Machine-learning estimates, not calculations

- diamond, Ag interstitial in the +1 charge state: ML-predicted r2SCAN migration barrier 2.33 eV
- Rh, P_Rh + V_Rh complex, fcc: ML-estimated r2SCAN migration barrier 1.19 eV
- monoclinic ZrO2, diffusing Sn interstitials in the +2 charge state: estimated HSE06 kinetic barrier to long-range diffusion 2.42 eV
- wurtzite BeO, I_O bound to a nearest-neighbour O vacancy, q = +3: ML-predicted r2SCAN activation energy for migration 3.84 eV
- zinc-blende GaAs, vacancy-assisted Te on As sites (with V_As) with charge -4: surrogate r2SCAN migration barrier 3.28 eV
- Cu2O (space group Pn-3m), Si atom at an interstitial site with charge +4, cuprite: estimated HSE06 migration barrier 1.2 eV
- InP (space group F-43m), -3 state of N_int, zinc-blende: estimated HSE06 energy barrier for diffusion (excluding formation) 1.63 eV
- BAs (space group F-43m), +2 state of the Hf_B-V_B pair, zinc-blende: ML-HSE06 migration barrier 4.14 eV
- HfO2 (space group P21/c), Lu interstitial in charge state +1, monoclinic: ML-HSE06 diffusion barrier 2.41 eV
- zinc-blende GaSb, Ti on Ga moving with a neighbouring V_Ga, q = -1: ML-predicted r2SCAN hopping barrier for long-range diffusion 1.77 eV
- zinc-blende GaP, Ge_int, q = +2: surrogate r2SCAN hopping barrier for long-range diffusion 1.39 eV
- BN, Ge_B-V_B pair with charge -2, zinc-blende: ML-estimated r2SCAN migration enthalpy 3.56 eV
- LaAlO3, mobile interstitial S in charge state -2, rhombohedral: surrogate HSE06 rate-limiting migration barrier 1.23 eV
- ZnTe (space group F-43m), I(i) carrying total charge -1, zinc-blende: estimated r2SCAN migration energy 0.93 eV
- CdTe (space group F-43m), P migration by the interstitial mechanism, zinc-blende, charge 0: ML-estimated r2SCAN migration barrier 0.57 eV
- SnO2 (space group P42/mnm), interstitial Fe atom carrying total charge +2, rutile: surrogate HSE06 energy barrier for diffusion (excluding formation) 0.51 eV